Surrogate-model predictions

Formula; Functional; Remark; Work of separation W_sep [J/m2]
Amm2 BaTiO3(100) on P4/nmm PbBrF(001); ML-r²SCAN+rVV10; -; 0.52
tetragonal Ba4Sb2O(001) on top of cubic RbCl(100); ML-r²SCAN+rVV10; -; 0.25
Pm-3m LaPb3(111) on Im-3m Na(110); ML-r²SCAN+rVV10; -; 0.82
Sn(100) on ZrO2(−111) (baddeleyite structure); ML-r²SCAN+rVV10; this method failed a lab check: a work of adhesion's change between two substrates; 0.56
Pm-3m CoAl(110) on I4/mmm Bi2O2Se(103); ML-r²SCAN+rVV10; this method failed a lab check: work of separation; 1.55
R-3m LiCoO2(10-14) on I4/mcm AgAuF4(100); ML-r²SCAN+rVV10; -; 1.15
hexagonal Ho(0001) on top of orthorhombic Cu3Sn(100); ML-r²SCAN+rVV10; -; 2.77
monoclinic ZnSiO3(100) on top of tetragonal TaBO4(110); ML-r²SCAN+rVV10; -; 1.24
hexagonal Ti3Se4(11-20) on top of trigonal Ta2C(01-11); ML-r²SCAN+rVV10; -; 1.56
orthorhombic NbB(001) on top of tetragonal TaRu(101); ML-r²SCAN+rVV10; -; 4.6
tetragonal In(001) on top of cubic Ni3Si(100); ML-r²SCAN+rVV10; -; 3.39
I-43d Y2C3(100) on P4/mmm Sr2Nb5O9(001); ML-r²SCAN+rVV10; -; 1.87
I4/mcm Ta2B(001) on I41/amd Mo2N(001); ML-r²SCAN+rVV10; -; 5.46
hexagonal Zn(10-10) on top of orthorhombic HfSi(210); ML-r²SCAN+rVV10; -; 1.91
orthorhombic Ga(111) on top of monoclinic Te2O5(10-1); ML-r²SCAN+rVV10; this method failed a lab check: work of separation; 1.95
tetragonal Ta2B(101) on top of hexagonal Cd(0001); ML-r²SCAN+rVV10; -; 2.42